Values estimated by a neural network for real and hypothetical materials (not calculations):

## KNi2AgF6(01-18) slab (R-3c, no. 167), from the bulk band edges
ML-hybrid DFT (HSE06) results
E_vac − E_VBM: 7.15 eV

## La3YO6(21-34) slab (R-3, no. 148), from the bulk band edges
ML-hybrid DFT (HSE06) results
E_vac − E_VBM: 5.31 eV

## LiAlO2 (lithium aluminum oxide) (Ia-3d, no. 230), (110)-oriented surface, from the bulk band edges
ML-DFT (r2SCAN) results
E_vac − E_VBM: 6.94 eV

## ZnY2O4(100) slab (Pnma, no. 62), from the bulk band edges
ML-hybrid DFT (HSE06) results
E_vac − E_VBM: 6.45 eV

## CaZrV2O8 (I-4m2), (116) surface, from the bulk band edges
ML-hybrid DFT (HSE06) results
E_vac − E_VBM: 8.52 eV

## SrAlF5 (strontium aluminum fluoride) (P212121, no. 19), (110)-oriented surface, from the bulk band edges
ML-DFT (r2SCAN) results
E_vac − E_VBM: 9.48 eV

## In2Ti3O9(0001) slab (P63/m, no. 176), from the bulk band edges
ML-DFT (r2SCAN) results
E_vac − E_VBM: 7.07 eV

## CdC2O4·3H2O(11-2) slab (P-1, no. 2), from the bulk band edges
ML-DFT (r2SCAN) results
E_vac − E_VBM: 7.11 eV

## ZnGeN2 (Pna21), (110) surface, from the bulk band edges
ML-hybrid DFT (HSE06) results
E_vac − E_VBM: 6.98 eV

## NH4LiSO4 (lithium ammonium sulfate) (Pna21, no. 33), (010)-oriented surface, from the bulk band edges
ML-hybrid DFT (HSE06) results
E_vac − E_VBM: 7.80 eV

## Na14Mn2O9 (P-3), (01-12) surface, from the bulk band edges
ML-hybrid DFT (HSE06) results
E_vac − E_VBM: 2.99 eV

## MgB2N2(111) slab (Cmce, no. 64), from the bulk band edges
ML-hybrid DFT (HSE06) results
E_vac − E_VBM: 4.07 eV